CaPtGe (Pnma), (100) surface / ML-r2SCAN / electron work function 2.45 eV
Sr4Ga3 (I4/mmm), (114)-oriented surface / ML-r2SCAN / electron work function 2.71 eV